Estimates for ideal, clean interfaces

| Compound | Method | Remark | Ideal work of separation (W_sep) [J/m²] |
|---|---|---|---|
| F-43m CdS(110) on Pmc21 InGaN2(100) [wurtzite (11-20)] | ML-r2SCAN+rVV10 | - | 1.1 |
| Im-3m Li(100) on Pnma BaCO3(101) | ML-r2SCAN+rVV10 | this method failed a lab check: work of separation | 0.8 |